Estimates, from a fitted model

Each compound, then its ML-estimated zero-frequency dielectric constant
Ba3P2 | 25
CuGeSnO$_5$ | 10
TmNdO$_3$ | 23
KLi6Nb3TeO14 | 13
MoTiCoO$_6$ | 18
Ca$_{0.67}$Sr$_{0.33}$MnO$_3$ | 36
Tm$_3$PrCa$_4$O$_{10}$ | 19
NiP$_2$O$_6$ | 6.0
ZrMgP$_2$O$_8$ | 9
AgGd$_{0.25}$Sm$_{0.75}$MoWS$_8$ | 12
orthorhombic CoTbS$_3$ (Pnma, No. 62) | 18
TaTbGeO$_6$ | 20
Bi$_4$As$_2$O$_{11}$ | 35
CaAl0.16Zn0.8832Co0.0368Si1.92O6 (C2/c) | 8
Rh$_{0.469}$Sc$_{0.201}$Se$_2$ | 15
PrAl7Si3O18 | 9
Cr$_2$SO$_6$ | 7.9
MgBrF | 6.2
monoclinic ErSr$_4$B$_3$O$_{10}$ (Cm, No. 8) | 10
Sc$_3$LaCa$_4$S$_{10}$ | 17
BaCaS$_2$O$_8$ | 9
Ba2Tb0.4Tm0.6NbLa0.018O6.036 (I4/m) | 38
PbGeTiO$_6$ | 32
Mn$_3$PBr$_3$ | 9